Estimated by a model fitted to DFT

1. NiGe(011)/Cu(001) interface: ML-r²SCAN+rVV10 (remark: this method has passed no lab check, and failed one on pairs that react) work of separation 2.6 J m-2
2. CoSi(001)/V(110) interface: ML-r²SCAN+rVV10 (remark: this method has passed no lab check, and failed one on pairs that react) work of separation 5 J m-2
3. zircon-type HfSiO$_4$(101) deposited on tetragonal BPO$_4$(100): ML-r²SCAN+rVV10 work of separation 0.4 J m-2
4. fcc Cu(100) deposited on rutile-type IrO$_2$(110): ML-r²SCAN+rVV10 work of separation 2.5 J m-2
5. P-6m2 MoC(10-10) on P63/mmc BaAgP(10-10): ML-r²SCAN+rVV10 (remark: this method failed a lab check: work of separation) work of separation 1.2 J m-2
6. Fddd Ag2SO4(011) on Pnma LaLuO3(100): ML-r²SCAN+rVV10 work of separation 1.5 J m-2
7. CuAu-type NbIr(100) deposited on MgCu2-type HfMo$_2$(100): ML-r²SCAN+rVV10 work of separation 5.6 J m-2
8. L12 Ni$_3$Si(111) deposited on MAX-phase V$_2$GaC(0001): ML-r²SCAN+rVV10 work of separation 5.5 J m-2
9. cubic La(111) deposited on body-centered cubic Nb(111): ML-r²SCAN+rVV10 work of separation 2.8 J m-2
10. trigonal Ag$_2$BaS$_2$(0001) deposited on trigonal Sm$_2$O$_2$S(0001): ML-r²SCAN+rVV10 work of separation 0.6 J m-2
11. cubic BP(110) deposited on tetragonal BaTe$_3$(100): ML-r²SCAN+rVV10 work of separation 0.8 J m-2
12. Y$_2$SiO$_5$($\bar{1}$11)/Os(0001) interface: ML-r²SCAN+rVV10 (remark: this method failed a lab check: a work of adhesion's change between two substrates) work of separation 1.3 J m-2
13. cubic TiRu(100) deposited on monoclinic Ta$_2$O$_5$(110): ML-r²SCAN+rVV10 (remark: this method failed a lab check: work of separation) work of separation 2.8 J m-2
14. monoclinic Bi$_2$In$_4$S$_9$(001) deposited on cubic PbSe(110): ML-r²SCAN+rVV10 work of separation 0.6 J m-2
15. Pm-3n Cr3Si(110) on P21/c MoO2(10-1): ML-r²SCAN+rVV10 work of separation 3.3 J m-2
16. rutile-structured TiO$_2$(100)/Cu(001) interface: ML-r²SCAN+rVV10 (remark: this method failed a lab check: a work of adhesion's change between two substrates) work of separation 0.9 J m-2
17. P-3m1 SnS2(0001) on R-3m Bi2Se3(0001): ML-r²SCAN+rVV10 work of separation 0.2 J m-2
18. tetragonal SmSF(001) deposited on tetragonal BiOI(001): ML-r²SCAN+rVV10 work of separation 0.4 J m-2
19. anti-K2NiF4-type Ca$_4$P$_2$O(001) deposited on cubic HfPdSn(100): ML-r²SCAN+rVV10 work of separation 1.9 J m-2
20. P63/mmc SrIn2P2(0001) on P42/nmc HfO2(101): ML-r²SCAN+rVV10 work of separation 1.1 J m-2
21. orthorhombic YSi(001) deposited on monoclinic V$_2$Se$_9$(110): ML-r²SCAN+rVV10 (remark: this method failed a lab check: work of separation) work of separation 1.9 J m-2
22. P21/m Ir4Si5(100) on P6/mmm YGa2(10-11): ML-r²SCAN+rVV10 work of separation 2.3 J m-2
23. B2 PrCd(100) deposited on cubic CdSe(100): ML-r²SCAN+rVV10 (remark: this method failed a lab check: work of separation) work of separation 2.1 J m-2
24. orthorhombic Cr$_3$C$_2$(001) deposited on PuBr3-type DyCl$_3$(001): ML-r²SCAN+rVV10 (remark: this method failed a lab check: work of separation) work of separation 1 J m-2
25. Al-terminated Ti$_2$AlN(0001)/La(111) interface: ML-r²SCAN+rVV10 (remark: this method has passed no lab check, and failed one on pairs that react) work of separation 2.4 J m-2
26. orthorhombic HfSi$_2$(001) deposited on Chevrel-phase Mo$_3$Te$_4$(10$\bar{1}$1): ML-r²SCAN+rVV10 work of separation 1.2 J m-2
27. Ti-terminated Ti$_2$GaC(0001)/Y(0001) interface: ML-r²SCAN+rVV10 (remark: this method has passed no lab check, and failed one on pairs that react) work of separation 3 J m-2
28. Fm-3m PtIn2(111) on Fm-3m TaN(100): ML-r²SCAN+rVV10 work of separation 1.4 J m-2
29. P21/c Ca3WO6(010) on P63/mmc WS2(0001): ML-r²SCAN+rVV10 work of separation 0.4 J m-2
30. tetragonal TiSb$_2$(110) deposited on rhombohedral AlF$_3$(10$\bar{1}$1): ML-r²SCAN+rVV10 (remark: this method failed a lab check: work of separation) work of separation 0.8 J m-2
31. cubic MgAu(111) deposited on tetragonal LaCuOSe(101): ML-r²SCAN+rVV10 (remark: this method failed a lab check: work of separation) work of separation 1.1 J m-2
32. Cmcm BaPd(010) on Fm-3m CdF2(110): ML-r²SCAN+rVV10 (remark: this method failed a lab check: work of separation) work of separation 1.5 J m-2